# ML estimates for materials that may not exist

- NaZnFe2(AsO4)3 in P-1: ML-r²SCAN+U hole density-of-states effective mass 8 mₑ
- AmK$_{3}$Sb$_{2}$O$_{6}$ in P$\bar{3}$m1, No. 164: ML-DFT (r2SCAN) hole density-of-states effective mass 10 mₑ
- Ba3ZrTi2O9 in C2/m: ML-DFT (r2SCAN) hole density-of-states effective mass 5 mₑ
- Pd$_{2}$BaSe$_{4}$ in P2$_{1}$/m, No. 11: ML-r²SCAN+rVV10 hole density-of-states effective mass 3.1 mₑ
- PuLaCs$_{2}$Se$_{4}$ in P2/m, No. 10: ML-r²SCAN+rVV10 hole density-of-states effective mass 2.3 mₑ
- Nd$_{2}$LaNaGe$_{4}$O$_{13}$ in P2/m, No. 10: ML-DFT (r2SCAN) hole density-of-states effective mass 8 mₑ
- MnSn2F6 in P-3m1: ML-r²SCAN+U hole density-of-states effective mass 6 mₑ
- SrB$_{2}$S$_{4}$ in Cc, No. 9: ML-r²SCAN+rVV10 hole density-of-states effective mass 3.5 mₑ
- Ga$_{2}$HgS$_{2}$ in Pbca, No. 61: ML-r²SCAN+rVV10 hole density-of-states effective mass 1.3 mₑ
- Hg$_{2}$VNa$_{6}$Cl$_{15}$F$_{3}$ in P$\bar{1}$, No. 2: ML-r²SCAN+U+rVV10 hole density-of-states effective mass 7 mₑ
- Cu2TiH8 in C2/m: ML-r²SCAN+rVV10 hole density-of-states effective mass 2.2 mₑ
- ScBi$_{3}$Te$_{2}$O$_{12}$ in C2/c, No. 15: ML-DFT (r2SCAN) hole density-of-states effective mass 5 mₑ
- V$_{3}$MnO$_{8}$ in C2, No. 5: ML-r²SCAN+U hole density-of-states effective mass 6 mₑ
- C$_{16}$H$_{13}$I$_{2}$P in P$\bar{1}$, No. 2: ML-r²SCAN+rVV10 hole density-of-states effective mass 7 mₑ
- CaRb$_{2}$HF$_{3}$ in Immm, No. 71: ML-DFT (r2SCAN) hole density-of-states effective mass 7 mₑ
- MgNa$_{4}$Si$_{2}$Se$_{6}$ in C2, No. 5: ML-DFT (r2SCAN) hole density-of-states effective mass 6 mₑ
- MoHgC$_{2}$O$_{6}$ in C2/c, No. 15: ML-DFT (r2SCAN) hole density-of-states effective mass 6 mₑ
- TaPaY$_{3}$Gd$_{3}$O$_{14}$ in P1, No. 1: ML-DFT (r2SCAN) hole density-of-states effective mass 5 mₑ
- C7H3OAuF2 in P-1: ML-r²SCAN+rVV10 hole density-of-states effective mass 5 mₑ
- CsSrYTl18I3Cl21 in P312: ML-r²SCAN+rVV10 hole density-of-states effective mass 1.9 mₑ
- CoF$_{2}$ in Pbcn, No. 60: ML-r²SCAN+U hole density-of-states effective mass 16 mₑ
- NiLu$_{6}$Br$_{10}$ in P$\bar{1}$, No. 2: ML-r²SCAN+rVV10 hole density-of-states effective mass 2.6 mₑ
- Fe$_{4}$MnCaO$_{8}$ in F$\bar{4}$3m, No. 216: ML-r²SCAN+U hole density-of-states effective mass 4 mₑ
- Mo$_{3}$BaS$_{6}$ in Amm2, No. 38: ML-DFT (r2SCAN) hole density-of-states effective mass 1.7 mₑ
- SnAgYCl$_{6}$ in P$\bar{3}$1c, No. 163: ML-r²SCAN+rVV10 hole density-of-states effective mass 2.3 mₑ
- SnF$_{4}$ in F$\bar{4}$3m, No. 216: ML-r²SCAN+rVV10 hole density-of-states effective mass 21 mₑ
- Mg4SeF6 in P63mc: ML-DFT (r2SCAN) hole density-of-states effective mass 10 mₑ
- Mo$_{2}$AgSbO$_{8}$ in P$\bar{1}$, No. 2: ML-DFT (r2SCAN) hole density-of-states effective mass 5 mₑ
- MnPb$_{2}$CaS$_{5}$ in I4/mcm, No. 140: ML-DFT (r2SCAN) hole density-of-states effective mass 1.8 mₑ
- Cr$_{2}$CaBa$_{2}$O$_{6}$ in I4/mmm, No. 139: ML-r²SCAN+U hole density-of-states effective mass 5 mₑ
- CaPbO3 in P6322: ML-DFT (r2SCAN) hole density-of-states effective mass 8 mₑ
- FeGdBr$_{6}$ in R$\bar{3}$, No. 148: ML-DFT (r2SCAN) hole density-of-states effective mass 6 mₑ